In place of calculations or measurements, all entries below give a machine-learned model's estimate of what the named method would yield. Some random noise has been added.

Applied to Pt on Si's site next to S on Si's site in zinc-blende SiGe (F-43m, an ordered alloy), ML-estimated HSE06 gives the binding energy (positive if they attract) (between neutral defects) as 1.38 eV.
Property: sequential binding energy (energy with which the preformed neutral cluster holds one further neutral interstitial); system: an extra manganese atom between lattice sites held at a vacancy decorated with four Sn on adjacent substitutional sites in diamond cubic Si (Fd-3m); ML-estimated HSE06 value: 2.0 eV.
For the defect-defect binding energy for tellurium substituting for Se directly beside one aluminum atom adsorbed on the sheet in 1L tungsten diselenide (remark: all defects neutral), the ML-estimated HSE06 value is 0.7 eV.
The ML-estimated HSE06 number for the binding energy (positive if they attract) (between neutral defects) of molybdenum in an interstitial position neighboring scandium in an interstitial position (Mo(i)–Sc(i)) in CuAu-I ordered In0.5Ga0.5As (P-4m2, an ordered alloy) is about 1.1 eV.
What does ML-estimated HSE06 give for the association energy (neutral defects, isolated defects minus complex) of Hf on Ge's site next to interstitial vanadium in diamond-cubic Ge (Fd-3m)? 1.38 eV.
We consider nickel monoaluminide (110) deposited over 8.8 atoms/nm² of chromium on nickel disilicide (110) (remark: not checked against measurements), for which the ML-estimated r²SCAN impurity-modified work of separation is about 2.38 J/m2.
Checked the ML-estimated HSE06 binding energy E_b (positive means attraction) for neutral defects for the V(O)–F(i) pair in ceria (CeO2) and got 4.5 eV.
